Q: What does ML-r2SCAN with HSE06 band edges give for a Sc-for-Ca substitution in cubic Ca<sub>3</sub>GeO in Pm-3m (remark: further charges may be stable)?
A: The (+/0) level relative to the valence band maximum is 0.42 eV.

Task: estimate the ML-r2SCAN+rVV10 result for monolayer PtS2 on Fe(100).
Answer: rigid work of separation 3.29 J m⁻²